Task: estimate the ML-r2SCAN result for neutral v(In) in In11 Sr3 (Immm) (at the In-rich extreme).
Answer: E_form 0.3 eV

Task: estimate the ML-r2SCAN result for a neutral Al vacancy in TlAlAs2 (R3m) (Al-rich).
Answer: E_form 3.3 eV

Q: What does ML-r2SCAN give for neutral v(Ta) in Ba2 O6 Ru1 Ta1 (Fm-3m) (at the Ta-rich extreme)?
A: The E_form is 7.5 eV.

Q: What does ML-r2SCAN give for neutral Va(Zr) in V23 Zr41 (P422) (at the Zr-rich extreme)?
A: The E_form is 1.4 eV.

Q: What does ML-r2SCAN+rVV10 give for neutral v(Cu) in Cs2 Cu1 Nb1 S4 (Fddd) (at the Cu-rich extreme)?
A: The E_form is 1.9 eV.

Q: What does ML-r2SCAN give for neutral v(Y) in Ca3 H9 Y1 (P3m1) (at the Y-rich extreme)?
A: The E_form is 5.5 eV.

Task: estimate the ML-r2SCAN result for neutral v(Ga) in Ga2 In1 Mg1 (P4/mmm) (at the Ga-rich extreme).
Answer: E_form 0.1 eV

Q: What does ML-r2SCAN+U give for neutral Va(V) in Fe1 O6 Sn2 V1 (P1) (at the V-rich extreme)?
A: The E_form is 4.9 eV.